Approximate values: calculated results with some random noise added.

In the approximate HSE06 + spin-orbit coupling description of In0.125Al0.875P/Al0.375Ga0.625As on GaAs(001), the conduction band offset of Al₀.₃₇₅Ga₀.₆₂₅As with respect to In₀.₁₂₅Al₀.₈₇₅P is about 0.6 eV.
Entry for Zn0.9375Cd0.0625S0.125Te0.875/Cd0.3125Mg0.6875S on InP(110): approximate HSE06 + spin-orbit coupling conduction band offset of Cd₀.₃₁₂₅Mg₀.₆₈₇₅S with respect to Zn₀.₉₃₇₅Cd₀.₀₆₂₅S₀.₁₂₅Te₀.₈₇₅ = -0.54 eV.
For the conduction band offset of β-Al₀.₇₅In₀.₂₅GaO₃ with respect to β-In₀.₂₅Ga₁.₇₅O₃ for the β-In₀.₂₅Ga₁.₇₅O₃–β-Al₀.₇₅In₀.₂₅GaO₃ heterointerface, pseudomorphic on β-Ga₂O₃(−201), the approximate dielectric-dependent hybrid + spin-orbit coupling value is about 0.6 eV.
Approximate HSE06 + spin-orbit coupling predicts the conduction band offset of GaAs₀.₃₇₅Sb₀.₆₂₅ with respect to GaAs₀.₆₈₇₅Sb₀.₃₁₂₅ for the GaAs₀.₆₈₇₅Sb₀.₃₁₂₅–GaAs₀.₃₇₅Sb₀.₆₂₅ heterointerface, pseudomorphic on InP(110) to be 0.25 eV.
For a system consisting of the AlSb–In₀.₇₅Ga₀.₂₅As₀.₅₆₂₅Sb₀.₄₃₇₅ heterointerface, pseudomorphic on GaSb(110), the approximate HSE06 + spin-orbit coupling conduction band offset of In₀.₇₅Ga₀.₂₅As₀.₅₆₂₅Sb₀.₄₃₇₅ with respect to AlSb is -1.09 eV.
Property: conduction band offset of Ba₀.₅Pb₀.₅Zr₀.₅Hf₀.₅O₃ with respect to Ba₀.₅Sr₀.₅Zr₀.₅Sn₀.₅O₃; system: the Ba₀.₅Sr₀.₅Zr₀.₅Sn₀.₅O₃–Ba₀.₅Pb₀.₅Zr₀.₅Hf₀.₅O₃ heterointerface, pseudomorphic on Ba₀.₅Pb₀.₅Zr₀.₅Hf₀.₅O₃(001) (remark: this method failed a lab check: barrier for electrons); approximate dielectric-dependent hybrid + spin-orbit coupling value: -1.5 eV.
If you need the conduction band offset of Si₀.₅₆₂₅Ge₀.₄₃₇₅ with respect to Si for the Si–Si₀.₅₆₂₅Ge₀.₄₃₇₅ heterointerface, pseudomorphic on Si₀.₇₅Ge₀.₂₅(001), approximate HSE06 + spin-orbit coupling gives about 0.29 eV.
Evaluating the conduction band offset of In₀.₅Al₀.₄₃₇₅Ga₀.₀₆₂₅P with respect to Al₀.₉₃₇₅Ga₀.₀₆₂₅As for the Al₀.₉₃₇₅Ga₀.₀₆₂₅As–In₀.₅Al₀.₄₃₇₅Ga₀.₀₆₂₅P heterointerface, pseudomorphic on GaAs(110) with approximate HSE06 + spin-orbit coupling gives -0.03 eV.
Approximate HSE06 + spin-orbit coupling | GaSb/InAs on In0.0625Al0.9375Sb(001) | conduction band offset of InAs with respect to GaSb | about -0.6 eV
Density functional theory with approximate HSE06 + spin-orbit coupling puts the conduction band offset of Hg₀.₁₂₅Mg₀.₈₇₅S with respect to MgS for MgS/Hg0.125Mg0.875S on GaAs(001) at about -0.47 eV.
Our approximate HSE06 + spin-orbit coupling estimate of the conduction band offset of MgTe with respect to Zn₀.₁₈₇₅Mg₀.₈₁₂₅Te for the Zn₀.₁₈₇₅Mg₀.₈₁₂₅Te–MgTe heterointerface, pseudomorphic on CdTe(001) is 0.15 eV.
In the approximate HSE06 + spin-orbit coupling description of the Al₀.₈₁₂₅Ga₀.₁₈₇₅As₀.₉₃₇₅P₀.₀₆₂₅–GaAs heterointerface, pseudomorphic on GaAs(001), the conduction band offset of GaAs with respect to Al₀.₈₁₂₅Ga₀.₁₈₇₅As₀.₉₃₇₅P₀.₀₆₂₅ is -0.21 eV.
The approximate HSE06 + spin-orbit coupling functional places the conduction band offset of In₀.₅Al₀.₅P with respect to GaAs for the GaAs–In₀.₅Al₀.₅P heterointerface, pseudomorphic on GaAs(110) at about -0.35 eV.
Modelling GaAs/In0.3125Al0.6875As on GaAs(001) with approximate HSE06 + spin-orbit coupling, one finds that the conduction band offset of In₀.₃₁₂₅Al₀.₆₈₇₅As with respect to GaAs is about 0.1 eV.
